amorphous HfO$_{2}$–Nb$_{3}$Ca interface by ML-DFT (r2SCAN) (remark: a learned potential made the glass) → ideal work of separation with unrelaxed surfaces 2.7 J m-2
Ti$_{4}$Zn$_{5}$In (C2/m, #12) by ML-DFT (r2SCAN) → enthalpy of formation -0.2 eV/atom
ZnSe$_{1-x}$Te$_{x}$ (x = 0.3125)/ZnSe interface on GaAs(001) by ML-HSE06 + SOC (remark: this method failed a lab check) → VBO (ZnSe$_{0.6875}$Te$_{0.3125}$ − ZnSe) 0.6 eV
Ta$_{2}$AlC/ZnO(0001) Schottky junction by ML-r2SCAN with HSE06 band edges (remark: this method failed a lab check) → φ$_{Bn}$ -0.6 eV
amorphous Sb$_{9}$Se$_{91}$ by an ML model of a learned potential → density (d) 4.3 g/cm^3
Ti$_{13}$Ag$_{9}$GeAu (Pnma, #62) by ML-DFT (r2SCAN) → enthalpy of formation -0.1 eV/atom
La$_{2}$Pd$_{6}$AuB (C2/m, #12) by ML-DFT (r2SCAN) → free-carrier plasma frequency 3.3 eV
Li$_{2}$AuGeTe$_{4}$ (I$\bar{4}$2m, #121), (102) facet by ML-DFT (r2SCAN) → DFT-r2SCAN adsorption energy of atomic hydrogen -0.2 eV
MoCo$_{6}$Cd$_{5}$ (Immm, #71), (001) facet by an ML model of the study of adsorption in HSE06 (starting from r2SCAN's structures) → CO adsorption energy (HSE06) -1.1 eV
Ca$_{4}$MgNi$_{4}$HgCl$_{10}$ (P$\bar{6}$m2, #187) by ML-DFT (r2SCAN) → incompressibility 27 GPa
trigonal La$_{2}$O$_{2}$Se(01$\bar{1}$1) deposited on tetragonal HgI$_{2}$(001) by ML-r2SCAN+rVV10 with HSE06 band edges → VBO (La$_{2}$O$_{2}$Se − HgI$_{2}$) 1.1 eV
SrSc$_{2}$W$_{2}$Sb (Cmcm, #63) by ML-DFT (r2SCAN) → shear modulus G 43 GPa
Nb$_{2}$VC$_{2}$ (C2/m, #12), (201) facet by ML-DFT (PBEsol) → workfunction 3.7 eV
amorphous 71GeO$_{2}$–29Nb$_{2}$O$_{5}$ (mol%) by ML-DFT (r2SCAN) (remark: a learned potential made the glass) → low-frequency dielectric constant 11
In0.4375Ga0.5625As/Si0.03125Ge0.96875 on GaP(001) by ML-HSE06 + SOC (remark: this method failed a lab check) → CBO (Si$_{0.03125}$Ge$_{0.96875}$ − In$_{0.4375}$Ga$_{0.5625}$As) 0.2 eV
CaBi$_{10}$O$_{10}$S$_{6}$ (C2/c, #15), (110) facet by an ML model of the study of adsorption in HSE06+D4 (starting from r2SCAN's structures) → E$_{ads}$ of CO (HSE06+D4) -0.4 eV